Estimates, from a fitted model

# ML-estimated volume per atom [Å³ per atom]; ML-estimated enthalpy of formation from the elements [eV atom⁻¹]
SnLa2SrO6: 15.03, -3.17
Fe5BO9: 9.97, -1.85
Sn3Mg14Ge4: 23.4, -0.33
GaI4Rb: 43.9, -1.01
Ti3Sm: 20.7, -0.01
Nb11Tl4O30: 13.85, -2.59
Tb5N2Cl9: 22.7, -2.49
Nd10Rb3C4Cl21: 26.6, -2.20